Estimates, from a fitted model

For each compound: ML-estimated fundamental gap [electron volts]; ML-estimated dielectric constant; ML-estimated Debye temperature [K]; ML-estimated thermal conductivity [W m⁻¹ K⁻¹]; ML-estimated ΔH_f [eV/at.]
Ru0.95Zn0.05Se2 (P-3m1) 0.87 19.5 370 7.1 -0.55
KSrFe2F9 3.76 8.1 340 1.90 -3.1
Gd3.36Sc0.64S6 1.93 20.9 290 1.22 -2.3
Rb2PdN2 1.26 9.2 200 2.24 -0.19
Cu2GeSe2.48S0.52 1.06 14.2 260 1.20 -0.30
Tl8V2Ge2S2O19 2.95 15.9 210 0.78 -1.6
SrGeN2 3.36 14.9 400 6.8 -0.79
LiYS2 3.60 14.7 350 3.29 -2.1